Formula; Theory; Remark; VBO (first layer − the second layer) [eV]
BaZrO3/KNbO3 on KTa0.5Nb0.5O3(001); an ML model of a dielectric-dependent hybrid+SOC; this method failed a lab check; -0.3
La₀.₅Bi₀.₅Ga₀.₇₅Sc₀.₂₅O₃/PbTiO₃ interface, strained to NdScO₃ (001); an ML model of a dielectric-dependent hybrid+SOC; this method failed a lab check; -0.5
β-(Al₀.₇₅Ga₀.₂₅)₂O₃/β-(Al₀.₃₇₅Ga₀.₆₂₅)₂O₃ interface, strained to β-Ga₂O₃ (001); an ML model of a dielectric-dependent hybrid+SOC; this method failed a lab check; -0.2
CaZr₀.₇₅Sn₀.₂₅O₃/LaInO₃ interface, strained to LaSc₀.₂₅In₀.₇₅O₃ (001); an ML model of a dielectric-dependent hybrid+SOC; this method failed a lab check; -0.7
La₀.₅Bi₀.₅InO₃/SrZr₀.₂₅Sn₀.₇₅O₃ interface, strained to K₀.₅Ag₀.₅SbO₃ (001); an ML model of a dielectric-dependent hybrid+SOC; this method failed a lab check; 1.5
Y₀.₅Bi₀.₅InO₃/Ba₀.₅Pb₀.₅SnO₃ interface, strained to GdScO₃ (001); an ML model of a dielectric-dependent hybrid+SOC; this method failed a lab check; 0.9
K0.5Ag0.5NbO3/NaNbO3 on SrTiO3(001); an ML model of a dielectric-dependent hybrid+SOC; this method failed a lab check; 0.6
Sr₀.₅Pb₀.₅SnO₃/La₀.₅Bi₀.₅ScO₃ interface, strained to BaHf₀.₅Sn₀.₅O₃ (001); an ML model of a dielectric-dependent hybrid+SOC; this method failed a lab check; -0.3